Estimated by a model fitted to DFT

Compound & Theory & Remark & Result \\
\hline
F-43m ZrCoBi (110) with an I4/m Hf$_{5}$Te$_{4}$ (100) overlayer & estimated r²SCAN+rVV10 & this method failed a lab check: work of separation & work of interfacial separation 1.62 J m⁻² \\
C2/c CaAl$_{4}$O$_{7}$ (100) with a P6$_{3}$/mmc Ti$_{3}$AlC$_{2}$ (0001) overlayer & estimated r²SCAN+rVV10 & this method failed a lab check: work of separation & work of interfacial separation 2.28 J m⁻² \\
Fd-3m LuRh$_{2}$ (111) with a P6$_{3}$/mmc Cd (0001) overlayer & estimated r²SCAN+rVV10 & - & work of interfacial separation 2.87 J m⁻² \\
P4$_{2}$/mnm NiF$_{2}$ (110) with a P6$_{3}$/mmc Ti$_{2}$AlN (10-10) overlayer & estimated r²SCAN+rVV10 & this method failed a lab check: work of separation & work of interfacial separation 1.23 J m⁻² \\
F-43m TbNiSb (110) with a P-6m2 WC (10-10) overlayer & estimated r²SCAN+rVV10 & this method failed a lab check: work of separation & work of interfacial separation 2.95 J m⁻² \\
F-43m GaAs (111)B with a Fm-3m Cu (100) overlayer & estimated r²SCAN+rVV10 & this method failed a lab check: work of separation & work of interfacial separation 1.96 J m⁻² \\
R-3m RbLaO$_{2}$ (0001) with a Fm-3m PbF$_{2}$ (111) overlayer & estimated r²SCAN+rVV10 & - & work of interfacial separation 0.22 J m⁻² \\
F-43m CdS (110) with a R-3m CaGa$_{2}$As$_{2}$ (11-20) overlayer & estimated r²SCAN+rVV10 & - & work of interfacial separation 0.76 J m⁻² \\
Pm-3m MgAu (111) with a P4/mmm FePt (101) overlayer & estimated r²SCAN+rVV10 & - & work of interfacial separation 2.56 J m⁻² \\
Fd-3m Ti2C(110) on Pm-3m RuAl(110) & estimated r²SCAN+rVV10 & - & work of interfacial separation 4.18 J m⁻² \\
I4/mmm NbPd3(112) on F-43m BeS(110) & estimated r²SCAN+rVV10 & this method failed a lab check: work of separation & work of interfacial separation 1.49 J m⁻² \\
P63/mmc SrCuAs(11-20) on R-3m RbSmS2(0001) & estimated r²SCAN+rVV10 & - & work of interfacial separation 0.47 J m⁻² \\
Pm-3m Sr$_{3}$BiN (110) with a P6/mmm MgB$_{2}$ (10-11) overlayer & estimated r²SCAN+rVV10 & this method failed a lab check: work of separation & work of interfacial separation 0.89 J m⁻² \\
Pnma YAlO$_{3}$ (110) with a Pmmn Cu$_{3}$Ge (100) overlayer & estimated r²SCAN+rVV10 & this method failed a lab check: work of separation & work of interfacial separation 0.87 J m⁻² \\
KTaO$_{3}$ (110) (cubic perovskite type)–Cd (0001) interface & estimated r²SCAN+rVV10 & this method failed a lab check: a work of adhesion's change between two substrates & work of separation (WoS) 0.54 J m⁻² \\
P4$_{1}$2$_{1}$2 SiO$_{2}$ (100) with a P6$_{3}$/mmc PdTe (10-10) overlayer & estimated r²SCAN+rVV10 & this method failed a lab check: work of separation & work of interfacial separation 1.07 J m⁻² \\